Estimated by a model fitted to DFT

ML-r²SCAN+rVV10 run on Ti₅Al₂C₃ (0001) (R3̄m) with a hafnium nitride (100) (Fm3̄m) overlayer finished: work of separation per unit area = 2.6 J m⁻²
ML-r²SCAN+rVV10 run on YZn (110) (Pm3̄m) with a cadmium (0001) (P6₃/mmc) overlayer finished: work of separation per unit area = 1.8 J m⁻²
ML-r²SCAN+rVV10 run on copper gallium diselenide (101) (I4̄2d) with a NbPd₃ (001) (I4/mmm) overlayer (remark: this method failed a lab check: work of separation) finished: work of separation per unit area = 2.2 J m⁻²
ML-r²SCAN+rVV10 run on CuZn (110) deposited on yttrium monosilicide (010) (remark: this method has passed no lab check, and failed one on pairs that react) finished: interface separation energy = 2.2 J m⁻²
ML-r²SCAN+rVV10 run on thorium monophosphide (100) (Fm3̄m) with a Zr₅Ge₃ (101̄0) (P6₃/mcm) overlayer finished: work of separation per unit area = 2.5 J m⁻²
ML-r²SCAN+rVV10 run on xenon (111) (Fm3̄m) with an yttrium disilicide (101) (I4₁/amd) overlayer (remark: this method failed a lab check: work of separation) finished: work of separation per unit area = 0.2 J m⁻²
ML-r²SCAN+rVV10 run on Im-3m W(100) on Pnma TiB(001) finished: work of separation per unit area = 7.8 J m⁻²
ML-r²SCAN+rVV10 run on rhenium (0001) (P6₃/mmc) with a scandium monosulfide (100) (Fm3̄m) overlayer finished: work of separation per unit area = 2.3 J m⁻²